Approximate values from a learned model for real and hypothetical materials (not calculations).

ML-r²SCAN predicts that Y5CSe4 [I4/mmm, no. 139] has a resistivity at 300 K of 39.8 μΩ cm.
ML-HSE gives Cu2MoO3 [Cm, no. 8] a predicted band gap of 0.94 eV.